A fitted model's guesses for known or invented materials (not simulated directly).

With ML-DFT (PBEsol), we obtain for Zr13Ir4Pd15N6 (space group No. 221) a Young's modulus E of 232 GPa.

Calculations on ordered Ba0.5Ca0.5Ga2 (space group No. 164) with ML-r2SCAN meta-GGA yield a Young's modulus E of 77 GPa.

Calculations on HfTa11ScSi3B14 (space group No. 59) with ML-r2SCAN meta-GGA yield a Young's modulus E of 490 GPa.

With ML-r2SCAN+rVV10, we obtain for RaY2O4 (space group No. 156) a Young's modulus E of 133 GPa.